Calculated results with some random noise added

With approximate DFT (r2SCAN), we obtain for diffusion of O-site Cl via O vacancies in rutile tin(IV) oxide (singly positive) (remark: The lowest form has the vacancy as far from the guest as the definition allows, so they may repel, and be kept together only by the definition) a ΔEm ([0 0 1] direction) of 3.66 eV.
With approximate hybrid DFT (HSE06), we obtain for Al at the Ga position complexed with the Ga vacancy (Al_Ga–V_Ga) in alpha-gallium mononitride an Eb (Fermi level at the conduction band minimum, energy cost of separating the pair) of 0.28 eV.